Estimates, from a fitted model

Columns: ML-estimated highest optical phonon frequency [cm-1]; ML-estimated bulk modulus [gigapascals]; ML-estimated Debye temperature [K]; ML-estimated ΔH_f [eV/atom]
WCoSn: 268, 190, 330, 0.05
ZnCaCl$_4$: 316, 25, 220, -2.08
Ba$_2$SrTeO$_6$: 745, 110, 370, -2.66
Co$_{1.5}$Ni$_{1.5}$Sn$_2$S$_2$: 364, 110, 310, -0.41
YTeO$_3$: 718, 90, 330, -2.53
NiCrS$_2$: 394, 90, 340, -0.71
GdIrSi: 349, 140, 280, -1.06
TbOF: 495, 140, 410, -4.21
KLiFePO$_4$F: 1135, 65, 450, -2.51
NaCTaO: 817, 150, 430, -1.44
RbLiC$_3$SN$_4$: 2438, 11, 190, -0.20
CoGeS$_3$: 434, 36, 280, -0.51
Zn0.94Co0.06PtF6: 607, 36, 280, -1.91
Ca$_5$Fe$_6$B$_{12}$ (P2/c): 754, 120, 560, -0.36
Nd$_2$H$_2$Ru$_3$O$_{10}$: 1440, 160, 410, -1.99
K$_4$HgZn$_2$: 167, 10, 130, -0.07
RbAg(CN)$_2$ (P$\bar{3}$1c): 2207, 14, 140, 0.04
CeLiN$_2$: 732, 110, 440, -1.30
MoS$_{1.88}$Se$_{0.12}$: 468, 56, 310, -0.97
Ta0.8Nb0.2C0.99: 641, 340, 620, -0.74
NaP$_4$BrO$_6$ (Pnma): 1173, 20, 290, -1.90
KGdO$_2$: 449, 80, 370, -3.00
Ti$_{0.8}$Zr$_{0.2}$SiO$_4$ (I4$_1$/amd): 1032, 210, 760, -3.25
RbSm$_6$Ta$_3$Ge$_3$O$_{23}$: 890, 130, 420, -3.16
TlPdNiF7: 564, 53, 260, -1.85
Sr$_2$CuMoS$_6$: 458, 50, 260, -1.28
Sr$_6$Ni$_4$W$_3$O$_{19}$: 849, 150, 420, -2.54
FeSeH$_2$O$_5$: 2274, 45, 360, -1.13
Sr(HS)$_2$: 3087, 21, 240, -1.10
AuH$_2$C$_3$BrN$_2$F$_2$: 3055, 9, 150, -0.28
KMnC$_2$: 1514, 48, 350, 0.11
MgV$_4$CdO$_8$: 723, 170, 500, -2.50